Machine-learned estimates follow: all values approximate what the named method would give, and none is a calculation or measurement. Some random noise has been added.

The value we adopt for the ML-r2SCAN+rVV10 impurity-modified work of separation of LiAlO2(100) (γ-LiAlO2 structure) covered first with Cl at 2.3 atoms per nm² and then with NiAl(110) (remark: this method failed a lab check: a work of adhesion's change between two substrates) is 0.3 J/m2.
Within ML-r2SCAN, the impurity-modified work of separation for Ag(001) bonded to rutile-type MgF2(110) with O at 1/4 monolayer coverage in between (remark: not checked against measurements) comes to 0.7 J/m².
In the case of the interface between Cu3Au(111) and rock salt-type MgO(001) containing B at an areal density of 10.6 nm^-2 (remark: this method failed a lab check: a work of adhesion's change between two substrates), the relaxed separation energy per unit area from ML-r2SCAN+rVV10 is 0.68 J/m2.
The predicted interfacial work of separation (both surfaces relaxed, impurity retained by the one that binds it more strongly) for Mo(110) on Mo-ended CuAl2-type Mo2B(001) with 8.2 atoms/nm² of B where the two meet (remark: not checked against measurements), using ML-r2SCAN, is 5.0 J/m².
For LaAlO3(10-14) (rhombohedral perovskite structure) covered first with 12.3 Mn atoms per square nanometre and then with Ru(0001) (remark: this method failed a lab check: a work of adhesion's change between two substrates), the film-substrate work of separation (including relaxation, with the impurity remaining on the surface where it is more stable) expected from ML-r2SCAN+rVV10 is 2.41 J/m².
The ML-r2SCAN result for the work of separation after relaxation of Cu(001) deposited over B at a dose of 6.9e14 cm^-2 on VSi-ended V3Si(001) (A15 structure) (remark: not checked against measurements) is 3.37 J/m2.
Within the ML-r2SCAN approximation, the interfacial work of separation (both surfaces relaxed, impurity retained by the one that binds it more strongly) for an overlayer of Cu(111) on Sc-ended ScB2(0001) (aluminium diboride structure) with 3.9 atoms/nm² of Cr at the buried interface (remark: not checked against measurements) takes the value about 2.93 J/m².
Q: What is the ML-r2SCAN work of separation (relaxed separated slabs minus the joined interface, per unit area, with the impurity on its preferred side) for W(110) on ZrO2(101) (tetragonal zirconia structure) with 0.40 ML of Cl where the two meet (remark: not checked against measurements)? A: 0.0 J/m².
Question: For the Ni(001)/corundum-type Al2O3(11-20) stack with an amount of F equivalent to 0.58 ML between the layers (remark: this method failed a lab check: a work of adhesion's change between two substrates), what is the interfacial work of separation in ML-r2SCAN+rVV10? Answer: about 2.16 J/m².
What does ML-r2SCAN+rVV10 give for the relaxed film-substrate work of separation of monoclinic tungsten trioxide-type WO3(001) covered first with an amount of B equivalent to 1/4 ML and then with CuAu(101) (remark: this method failed a lab check: a work of adhesion's change between two substrates)? 1.2 J/m2.
For NiAl(110) on N-ended tungsten carbide-type TaN(10-12) with Cl at 0.42 monolayer coverage trapped beneath the film (remark: not checked against measurements), the relaxed adhesion energy (work per area to split the interface, minimized over which surface keeps the impurity) at the ML-r2SCAN level of theory is 0.3 J/m2.
The table lists the ML-r2SCAN work of separation after relaxation for an overlayer of Ir(111) on ReB2(10-10) (rhenium diboride structure) with 2/3 ML of S at the buried interface (remark: not checked against measurements) as about 1.2 J/m².
As for a layer of Ru(0001) on a substrate of SrF2(110) (fluorite structure) with Mg impurities at 3.2e14 cm⁻² sandwiched between them (remark: not checked against measurements), the work of separation (relaxed separated slabs minus the joined interface, per unit area, with the impurity on its preferred side) with ML-r2SCAN comes out at 1.4 J/m².
In the ML-r2SCAN description of an interface holding a sheet density of 1.4e15 Cl atoms per cm² between Sn(100) and Co-ended FeSi-type CoSi(111) (remark: not checked against measurements), the interfacial work of separation is about 0.80 J/m2.
System: the Pb(001)/anti-rutile-type Ti2N(111) boundary decorated with 1.25 ML of O (remark: this method has passed no lab check, and failed one on pairs that react); functional: ML-r2SCAN+rVV10; relaxed adhesion energy (work per area to split the interface, minimized over which surface keeps the impurity): about 0.7 J/m2.
Going by ML-r2SCAN, the film-substrate work of separation (including relaxation, with the impurity remaining on the surface where it is more stable) for a layer of Cu(111) on a substrate of Hf-ended HfB2(0001) (aluminium diboride structure) with N at a coverage of 0.15 ML sandwiched between them (remark: not checked against measurements) should be 3.2 J/m².
